Surrogate-model predictions

surrogate r²SCAN+rVV10 gives cubic RuAl(110) with a tetragonal MnPd(101) overlayer a work of separation per unit area of 3.49 J/m².
surrogate r²SCAN+rVV10 predicts that tetragonal Bi2O2Se(103) with an orthorhombic Ga(100) overlayer (remark: this method failed a lab check: work of separation) has a work of separation per unit area of 0.79 J/m².
surrogate r²SCAN+rVV10 gives P63mc InN(10-10) on Pnma Mg2SiO4(100) a work of separation per unit area of 1.63 J/m².
surrogate r²SCAN+rVV10 gives cubic MgAl2O4(110) with a tetragonal Pd4Se(100) overlayer (remark: this method failed a lab check: work of separation) a work of separation per unit area of 1.34 J/m².
surrogate r²SCAN+rVV10 predicts that cubic PrMg(100) with a tetragonal IrO2(110) overlayer has a work of separation per unit area of 5.3 J/m².
surrogate r²SCAN+rVV10 predicts that cubic YIr2(111) with a hexagonal Ta3AlC2(0001) overlayer has a work of separation per unit area of 4.55 J/m².
surrogate r²SCAN+rVV10 predicts that LaB6(111) with a La(001) overlayer (remark: this method has passed no lab check, and failed one on pairs that react) has an interface separation energy of 2.01 J/m².
surrogate r²SCAN+rVV10 predicts that Cmcm VB(010) on Fm-3m InTe(111) has a work of separation per unit area of 2.48 J/m².
surrogate r²SCAN+rVV10 predicts that cubic Ca3SnO(100) with a tetragonal HfO2(101) overlayer has a work of separation per unit area of 1.2 J/m².
surrogate r²SCAN+rVV10 predicts that trigonal ZrSe2(0001) with a rhombohedral Y2C(0001) overlayer (remark: this method failed a lab check: work of separation) has a work of separation per unit area of 2.16 J/m².
surrogate r²SCAN+rVV10 predicts that Fm-3m Al(110) on F-43m BeTe(111)A (remark: this method failed a lab check: work of separation) has a work of separation per unit area of 0.73 J/m².
surrogate r²SCAN+rVV10 gives hexagonal ZrB2(0001) with a tetragonal Zr3Te(101) overlayer a work of separation per unit area of 4.86 J/m².
surrogate r²SCAN+rVV10 gives orthorhombic ZnGeN2(010) with a cubic Nb3Pt(110) overlayer (remark: this method failed a lab check: work of separation) a work of separation per unit area of 3.38 J/m².
surrogate r²SCAN+rVV10 predicts that P63/mmc Re(10-10) on P63/mmc SrAgP(10-14) (remark: this method failed a lab check: work of separation) has a work of separation per unit area of 2.36 J/m².
surrogate r²SCAN+rVV10 gives hexagonal Nb5N6(10-10) with a cubic ZrN(100) overlayer a work of separation per unit area of 2.66 J/m².
surrogate r²SCAN+rVV10 predicts that orthorhombic Sr2SnS4(100) with a cubic Rb2TeCl6(110) overlayer has a work of separation per unit area of 0.24 J/m².
surrogate r²SCAN+rVV10 gives cubic CoGa(110) with a cubic FeRh(100) overlayer a work of separation per unit area of 4 J/m².
surrogate r²SCAN+rVV10 predicts that rhombohedral RbHoO2(10-11) with a trigonal ZrTe2(0001) overlayer (remark: this method failed a lab check: work of separation) has a work of separation per unit area of 0.33 J/m².
surrogate r²SCAN+rVV10 predicts that hexagonal InGaO3(0001) with a hexagonal WSe2(0001) overlayer has a work of separation per unit area of 0.26 J/m².
surrogate r²SCAN+rVV10 predicts that Pa-3 MgSe2(100) on P21/c Ba3P14(010) has a work of separation per unit area of 0.36 J/m².
surrogate r²SCAN+rVV10 predicts that orthorhombic CaTiO3(100) with a monoclinic Ga2Se3(010) overlayer has a work of separation per unit area of 1.02 J/m².
surrogate r²SCAN+rVV10 predicts that β-gallia-structured Al2O3(100) with a Ti(0001) overlayer (remark: this method failed a lab check: a work of adhesion's change between two substrates) has an interface separation energy of 1.28 J/m².
surrogate r²SCAN+rVV10 predicts that hexagonal SrPd5(0001) with a cubic Pd(110) overlayer has a work of separation per unit area of 3.01 J/m².
surrogate r²SCAN+rVV10 predicts that F-43m TbNiSb(110) on F-43m ScPtSb(110) has a work of separation per unit area of 2.82 J/m².